# Surrogate-model predictions (not first-principles results)

Task: estimate the ML-r2SCAN+rVV10 with HSE06 band edges result for InSe monolayer contacted by Pt(100) (remark: this method failed a lab check).
Answer: φ<sub>Bn</sub> 0.64 eV

Task: estimate the ML-r2SCAN+rVV10 with HSE06 band edges result for ZrNCl monolayer contacted by Re(10-10) (remark: this method failed a lab check).
Answer: φ<sub>Bn</sub> 0.10 eV

Task: estimate the ML-r2SCAN+rVV10 with HSE06 band edges result for MoSe<sub>2</sub> monolayer contacted by Ni(100) (remark: this method failed a lab check).
Answer: φ<sub>Bn</sub> 0.83 eV

Q: What does ML-r2SCAN+rVV10 with HSE06 band edges give for BiOCl monolayer contacted by Ti<sub>3</sub>C<sub>2</sub>Cl<sub>2</sub> (remark: this method failed a lab check)?
A: The φ<sub>Bn</sub> is -0.02 eV.

Q: What does ML-r2SCAN+rVV10 with HSE06 band edges give for ZrNCl monolayer contacted by HfTe<sub>2</sub> (remark: this method failed a lab check)?
A: The φ<sub>Bn</sub> is 0.32 eV.

Task: estimate the ML-r2SCAN+rVV10 with HSE06 band edges result for MoSi<sub>2</sub>N<sub>4</sub> monolayer contacted by Rh(111) (remark: this method failed a lab check).
Answer: φ<sub>Bn</sub> 0.72 eV

Q: What does ML-r2SCAN+rVV10 with HSE06 band edges give for monolayer SnS2 on PtTe2 (remark: this method failed a lab check)?
A: The φ<sub>Bn</sub> is 0.22 eV.

Task: estimate the ML-r2SCAN+rVV10 with HSE06 band edges result for monolayer phosphorene on Ti(11-20) (remark: this method failed a lab check).
Answer: φ<sub>Bn</sub> 1.13 eV

Task: estimate the ML-r2SCAN+rVV10 with HSE06 band edges result for Sb<sub>2</sub>Te<sub>3</sub> monolayer contacted by Sc(0001) (remark: this method failed a lab check).
Answer: φ<sub>Bn</sub> -0.18 eV

Q: What does ML-r2SCAN+rVV10 with HSE06 band edges give for HfSe<sub>2</sub> monolayer contacted by Hf(0001) (remark: this method failed a lab check)?
A: The φ<sub>Bn</sub> is 0.22 eV.

Q: What does ML-r2SCAN+rVV10 with HSE06 band edges give for HfSe<sub>2</sub> monolayer contacted by Au(110) (remark: this method failed a lab check)?
A: The φ<sub>Bn</sub> is 0.23 eV.

Task: estimate the ML-r2SCAN+rVV10 with HSE06 band edges result for monolayer MoS2 on VS2 (remark: this method failed a lab check).
Answer: φ<sub>Bn</sub> 1.34 eV

Task: estimate the ML-r2SCAN+rVV10 with HSE06 band edges result for SnS monolayer contacted by Ir(100) (remark: this method failed a lab check).
Answer: φ<sub>Bn</sub> 0.80 eV

Q: What does ML-r2SCAN+rVV10 with HSE06 band edges give for BiOBr monolayer contacted by Td-MoTe<sub>2</sub> (remark: this method failed a lab check)?
A: The φ<sub>Bn</sub> is -0.11 eV.

Task: estimate the ML-r2SCAN+rVV10 with HSE06 band edges result for monolayer GeSe on Cu(110) (remark: this method failed a lab check).
Answer: φ<sub>Bn</sub> 0.86 eV

Task: estimate the ML-r2SCAN+rVV10 with HSE06 band edges result for WSSe monolayer (S side down) contacted by Mo(110) (remark: this method failed a lab check).
Answer: φ<sub>Bn</sub> 0.62 eV

Q: What does ML-r2SCAN+rVV10 with HSE06 band edges give for α-In<sub>2</sub>Se<sub>3</sub> monolayer (octahedral In down) contacted by NbS<sub>2</sub> (remark: this method failed a lab check)?
A: The φ<sub>Bn</sub> is 0.71 eV.

Task: estimate the ML-r2SCAN+rVV10 with HSE06 band edges result for WS<sub>2</sub> monolayer contacted by In(001) (remark: this method failed a lab check).
Answer: φ<sub>Bn</sub> 0.48 eV

Q: What does ML-r2SCAN+rVV10 with HSE06 band edges give for MoS<sub>2</sub> monolayer contacted by VSe<sub>2</sub> (remark: this method failed a lab check)?
A: The φ<sub>Bn</sub> is 0.99 eV.

Q: What does ML-r2SCAN+rVV10 with HSE06 band edges give for MoSe<sub>2</sub> monolayer contacted by PdTe<sub>2</sub> (remark: this method failed a lab check)?
A: The φ<sub>Bn</sub> is 0.92 eV.

Task: estimate the ML-r2SCAN+rVV10 with HSE06 band edges result for α-In<sub>2</sub>Se<sub>3</sub> monolayer (tetrahedral In down) contacted by Mg(0001) (remark: this method failed a lab check).
Answer: φ<sub>Bn</sub> 0.07 eV

Task: estimate the ML-r2SCAN+rVV10 with HSE06 band edges result for WSSe monolayer (S side down) contacted by HfSiS (remark: this method failed a lab check).
Answer: φ<sub>Bn</sub> 0.79 eV

Task: estimate the ML-r2SCAN+rVV10 with HSE06 band edges result for Bi<sub>2</sub>Se<sub>3</sub> monolayer contacted by As(0001) (remark: this method failed a lab check).
Answer: φ<sub>Bn</sub> -0.67 eV

Q: What does ML-r2SCAN+rVV10 with HSE06 band edges give for monolayer MoSSe (Se side down) on HfTe2 (remark: this method failed a lab check)?
A: The φ<sub>Bn</sub> is 1.21 eV.

Q: What does ML-r2SCAN+rVV10 with HSE06 band edges give for monolayer MoSSe (Se side down) on Td-WTe2 (remark: this method failed a lab check)?
A: The φ<sub>Bn</sub> is 0.97 eV.

Q: What does ML-r2SCAN+rVV10 with HSE06 band edges give for GeS monolayer contacted by HfTe<sub>2</sub> (remark: this method failed a lab check)?
A: The φ<sub>Bn</sub> is 1.72 eV.

Task: estimate the ML-r2SCAN+rVV10 with HSE06 band edges result for Bi<sub>2</sub>Te<sub>3</sub> monolayer contacted by As(01-12) (remark: this method failed a lab check).
Answer: φ<sub>Bn</sub> -0.53 eV

Task: estimate the ML-r2SCAN+rVV10 with HSE06 band edges result for h-BN monolayer contacted by In(101) (remark: this method failed a lab check).
Answer: φ<sub>Bn</sub> 2.52 eV

Q: What does ML-r2SCAN+rVV10 with HSE06 band edges give for SnS monolayer contacted by TiS<sub>2</sub> (remark: this method failed a lab check)?
A: The φ<sub>Bn</sub> is 1.89 eV.

Task: estimate the ML-r2SCAN+rVV10 with HSE06 band edges result for monolayer PdSe2 on Cd(0001) (remark: this method failed a lab check).
Answer: φ<sub>Bn</sub> 0.60 eV

Q: What does ML-r2SCAN+rVV10 with HSE06 band edges give for α-In<sub>2</sub>Se<sub>3</sub> monolayer (octahedral In down) contacted by Sn(101) (remark: this method failed a lab check)?
A: The φ<sub>Bn</sub> is -0.46 eV.

Q: What does ML-r2SCAN+rVV10 with HSE06 band edges give for SnSe<sub>2</sub> monolayer contacted by Ag(110) (remark: this method failed a lab check)?
A: The φ<sub>Bn</sub> is 0.02 eV.